ML-r2SCAN+rVV10 with HSE06 band edges predicts that ML GeSe contacted by Ni(100) (remark: this method failed a lab check) has a barrier height Φ_Bn of 0.80 eV. ML-r2SCAN+rVV10 with HSE06 band edges predicts that monolayer ZrS3 on PtTe2 (remark: this method failed a lab check) has a barrier height Φ_Bn of 0.13 eV. ML-r2SCAN+rVV10 with HSE06 band edges gives ML ZrNCl contacted by Ag(110) (remark: this method failed a lab check) a barrier height Φ_Bn of 0.08 eV. ML-r2SCAN+rVV10 with HSE06 band edges gives monolayer ZrS2 on NbC(100) (remark: this method failed a lab check) a barrier height Φ_Bn of 0.31 eV. ML-r2SCAN+rVV10 with HSE06 band edges predicts that ML HfS2 contacted by Zn(10-10) (remark: this method failed a lab check) has a barrier height Φ_Bn of 0.29 eV. ML-r2SCAN+rVV10 with HSE06 band edges predicts that ML PtSe2 contacted by V(110) (remark: this method failed a lab check) has a barrier height Φ_Bn of 1.48 eV. ML-r2SCAN+rVV10 with HSE06 band edges gives ML MoTe2 contacted by Sb(01-12) (remark: this method failed a lab check) a barrier height Φ_Bn of 0.53 eV. ML-r2SCAN+rVV10 with HSE06 band edges predicts that ML MoSSe (S side down) contacted by VTe2 (remark: this method failed a lab check) has a barrier height Φ_Bn of 0.53 eV. ML-r2SCAN+rVV10 with HSE06 band edges predicts that ML PdSe2 contacted by RuAl(110) (remark: this method failed a lab check) has a barrier height Φ_Bn of 1.00 eV. ML-r2SCAN+rVV10 with HSE06 band edges predicts that ML arsenene contacted by TiC(100) (remark: this method failed a lab check) has a barrier height Φ_Bn of 0.71 eV. ML-r2SCAN+rVV10 with HSE06 band edges predicts that ML HfSe2 contacted by Ir(100) (remark: this method failed a lab check) has a barrier height Φ_Bn of 0.46 eV. ML-r2SCAN+rVV10 with HSE06 band edges predicts that monolayer TiS3 on VSe2 (remark: this method failed a lab check) has a barrier height Φ_Bn of 0.55 eV. ML-r2SCAN+rVV10 with HSE06 band edges gives ML MoSSe (Se side down) contacted by Rh(110) (remark: this method failed a lab check) a barrier height Φ_Bn of 1.00 eV. ML-r2SCAN+rVV10 with HSE06 band edges predicts that ML WSi2N4 contacted by graphite (remark: this method failed a lab check) has a barrier height Φ_Bn of 1.62 eV. ML-r2SCAN+rVV10 with HSE06 band edges gives ML SnSe contacted by Au(111) (remark: this method failed a lab check) a barrier height Φ_Bn of 1.02 eV. ML-r2SCAN+rVV10 with HSE06 band edges predicts that ML arsenene contacted by Bi(0001) (remark: this method failed a lab check) has a barrier height Φ_Bn of 0.52 eV. ML-r2SCAN+rVV10 with HSE06 band edges gives ML Bi2Se3 contacted by WSi2(110) (remark: this method failed a lab check) a barrier height Φ_Bn of -0.74 eV. ML-r2SCAN+rVV10 with HSE06 band edges predicts that ML MoSe2 contacted by MoSi2(110) (remark: this method failed a lab check) has a barrier height Φ_Bn of 0.55 eV. ML-r2SCAN+rVV10 with HSE06 band edges predicts that ML PtS2 contacted by CoSi2(110) (remark: this method failed a lab check) has a barrier height Φ_Bn of 1.10 eV. ML-r2SCAN+rVV10 with HSE06 band edges predicts that ML α-In2Se3 (tetrahedral In down) contacted by Co(0001) (remark: this method failed a lab check) has a barrier height Φ_Bn of 0.14 eV. ML-r2SCAN+rVV10 with HSE06 band edges gives ML SnO contacted by ZrC(100) (remark: this method failed a lab check) a barrier height Φ_Bn of 1.81 eV. ML-r2SCAN+rVV10 with HSE06 band edges gives ML MoSSe (Se side down) contacted by Hf(0001) (remark: this method failed a lab check) a barrier height Φ_Bn of 0.79 eV. ML-r2SCAN+rVV10 with HSE06 band edges gives ML PbI2 contacted by Ir(111) (remark: this method failed a lab check) a barrier height Φ_Bn of 0.38 eV. ML-r2SCAN+rVV10 with HSE06 band edges predicts that ML TiS3 contacted by ZrSiS (remark: this method failed a lab check) has a barrier height Φ_Bn of 0.33 eV. ML-r2SCAN+rVV10 with HSE06 band edges predicts that ML GaSe contacted by Ru(11-20) (remark: this method failed a lab check) has a barrier height Φ_Bn of 1.04 eV. ML-r2SCAN+rVV10 with HSE06 band edges predicts that ML Sb2Te3 contacted by Zn(0001) (remark: this method failed a lab check) has a barrier height Φ_Bn of -0.18 eV. ML-r2SCAN+rVV10 with HSE06 band edges predicts that ML arsenene contacted by Zn(0001) (remark: this method failed a lab check) has a barrier height Φ_Bn of 0.64 eV. ML-r2SCAN+rVV10 with HSE06 band edges gives ML HfS2 contacted by MoSi2(110) (remark: this method failed a lab check) a barrier height Φ_Bn of 0.27 eV. ML-r2SCAN+rVV10 with HSE06 band edges gives monolayer Sb2Te3 on Mo(100) (remark: this method failed a lab check) a barrier height Φ_Bn of -0.17 eV. ML-r2SCAN+rVV10 with HSE06 band edges predicts that ML ZrS2 contacted by Sb(01-12) (remark: this method failed a lab check) has a barrier height Φ_Bn of 0.27 eV. ML-r2SCAN+rVV10 with HSE06 band edges predicts that ML phosphorene contacted by Re(0001) (remark: this method failed a lab check) has a barrier height Φ_Bn of 0.54 eV. ML-r2SCAN+rVV10 with HSE06 band edges predicts that monolayer MoSSe (S side down) on Y(10-10) (remark: this method failed a lab check) has a barrier height Φ_Bn of 0.73 eV.